Formula, Functional, Remark, Estimated Tauc gap energy E_T [eV]
"germanium-silicon-tellurium-selenium glass (7 at.% Ge, 6 at.% Si, 14 at.% Te and 73 at.% Se)", ML-r²SCAN with HSE06's shift, a learned potential made the glass; this method failed a lab check, 1.3
Si25.7Sr11.5O62.8 glass, ML-r²SCAN with HSE06's shift, a learned potential made the glass; this method failed a lab check, 6.3